According to ML-r²SCAN+rVV10, amorphous Si67Pb13Al13Mo7 oxide (remark: a learned potential made the glass) has a formation energy of -2.8 eV/atom. At the ML-r²SCAN+rVV10 level, the SrMoO$_3$(110) (cubic perovskite type)/Cu(111) interface (remark: this method failed a lab check) shows a work of separation of 1.5 J/m². According to ML-r²SCAN, amorphous Ca65Ti19Mg16 (remark: a learned potential made the glass) has a density of 2.0 g/cm³. According to ML-r²SCAN, an isolated Rh solute atom in A15 W has a heat of solution from its element of 0.0 eV. According to ML-r²SCAN+rVV10, R-3m Y2C(0001) on F-43m LiZnP(110), fit 2 (remark: this method failed a lab check) has a work of separation of 1.8 J/m². At the ML-r²SCAN+rVV10 with HSE06 band edges level, TiN(110)/1L-WSSe (Se side down) (remark: this method failed a lab check) shows an electron barrier of 0.5 eV. At the ML-HSE06 level, In$_3$AsSe$_2$Te (Pmn2$_1$, no. 31) shows a predicted band gap of 0.8 eV. At the ML-r²SCAN level, RbO$_3$ (P2$_1$/c, no. 14) shows a predicted band gap of 1.6 eV.